The (210) facet of Zn₃Zr (space group Pm-3m, #221) was studied in ML-r²SCAN, where its work function equals 3.9 eV.
The (110) surface of TiV2B2 (space group P4/mbm) was studied in ML-r²SCAN, where its work function equals 3.7 eV.